Estimates for ideal, clean interfaces

Crystal  Theory  Remark  Work of separation W_sep [J/m2]
hexagonal ScB2(0001)/tetragonal NbGa3(112) interface  ML-predicted r²SCAN+rVV10  -  4.07
cubic NiAl(110)/cubic Na(110) interface  ML-predicted r²SCAN+rVV10  -  1.31
cubic Fe(110)/orthorhombic FeAl6(001) interface  ML-predicted r²SCAN+rVV10  -  4.08
tetragonal MoSi2(001)/cubic La(111) interface  ML-predicted r²SCAN+rVV10  -  3.37
AgMg(110) in contact with TiN(001)  ML-predicted r²SCAN+rVV10  this method has passed no lab check, and failed one on pairs that react  1.17
rhombohedral Sr3P2O8(0001)/hexagonal GaS(0001) interface  ML-predicted r²SCAN+rVV10  -  0.28
hexagonal Ta3AlC2(0001)/cubic LuIr2(111) interface  ML-predicted r²SCAN+rVV10  -  5.92
Na(110) in contact with PtSi(111)  ML-predicted r²SCAN+rVV10  this method has passed no lab check, and failed one on pairs that react  1.66
cubic AuZn(100)/cubic Ca3PN(100) interface  ML-predicted r²SCAN+rVV10  this method failed a lab check: work of separation  1.65
cubic ZrRh3(111)/trigonal SiO2(10-10) interface  ML-predicted r²SCAN+rVV10  this method failed a lab check: work of separation  3.2
rhombohedral Ni3C(01-12)/tetragonal Pt2Si(101) interface  ML-predicted r²SCAN+rVV10  -  3.63
P63/mmc Pt2Si3(0001) on Pnma SrCaGe(100)  ML-predicted r²SCAN+rVV10  this method failed a lab check: work of separation  1.8
I4/m Ta4N5(001) on P4/mcc TaTe4(100)  ML-predicted r²SCAN+rVV10  -  1.16
Zn(0001) on Y2Si2O7(111) (thortveitite structure)  ML-predicted r²SCAN+rVV10  this method failed a lab check: a work of adhesion's change between two substrates  0.6
P6/mmm YCu5(10-10) on Cmcm BaPd(111)  ML-predicted r²SCAN+rVV10  -  2.04
Pnnm RuAs2(010) on Fm-3m MgO(100)  ML-predicted r²SCAN+rVV10  -  0.47